We used a machine-learned model to estimate what the named method would give for every value below; these are not calculations or measurements. Some random noise has been added.

With the estimated r²SCAN functional, the bulk-to-interface transfer energy (dopant energy at the best interface site minus that in the semiconductor) for an interface between Na (bcc) and Si(100) containing an extra Hf atom between lattice sites (remark: an idealized interface) works out to about -1.54 eV.
Turning to Be on Ge's site next to W on Ge's site in zinc-blende SiGe (F-43m, an ordered alloy), the estimated HSE06 binding energy E_b (energy cost of separating the pair) for neutral pair from neutral constituents amounts to 0.5 eV.
Density functional theory with estimated HSE06 puts the complex binding energy for neutral defects (energy released on pairing) for the complex formed by a chromium interstitial and substitutional boron on the silicon site in alpha-quartz silicon(IV) oxide (#154) at 6.68 eV.
System: interstitial Pt at the Cu/Si(110) interface (remark: an idealized interface); functional: estimated r²SCAN; bulk-to-interface segregation energy: -1.9 eV.
The relaxed work of separation (impurity left on the energetically preferred surface) for an overlayer of Cd(0001) on B-terminated ScB2(11-21) with H at 7.2 atoms per nm² at the buried interface (remark: this method has passed no lab check, and failed one on pairs that react), according to estimated r²SCAN+rVV10, is 1.0 J m-2.
The estimated r²SCAN result for the segregation energy per atom (most stable interface position minus a position inside the semiconductor) of substitutional Sb on the Si site placed at the NiGe-on-Si(100) interface (remark: an idealized interface) is -0.44 eV.
Note that the estimated HSE06 pair binding energy (neutral pair from neutral constituents, positive means attraction) for the S_O-Co_i complex in anatase TiO2 is -0.2 eV.
At the estimated HSE06 level, the pairing energy (positive means attraction) for neutral defects for the F-Zr pair (F_Si–Zr_i) in Si is 2.7 eV.
We report the estimated HSE06 E_bind (neutral defects, energy cost of separating the pair) for a missing O atom adjacent to interstitial Na (v_O–Na_i) in IGZO (InGaZnO4) (P2/m, an ordered alloy) as about 0.4 eV.
This section concerns the interface between Cu(111) and MoB2(10-14) containing S at a dose of 1.3e15 cm^-2 (remark: this method has passed no lab check, and failed one on pairs that react), whose work of adhesion (energy per area to part the interface into relaxed surfaces, leaving the impurity where the energy is lower) in estimated r²SCAN+rVV10 is 1.1 J m-2.
For a system consisting of a dopant-vacancy complex of composition MgSe3V in diamond cubic elemental silicon (Fd-3m, cubic) (remark: all defects neutral), the estimated HSE06 total binding energy is 9.7 eV.
